Machine-learning estimates, not calculations

monoclinic HfO2, Ba_Hf-Mn_Hf complex / ML-HSE06 / fixed-charge binding energy (q = 0) 1.22 eV
4H-SiC in P63mc, O_Si-Ni_i complex / ML-predicted HSE06 / complex binding energy for total charge +2 1.13 eV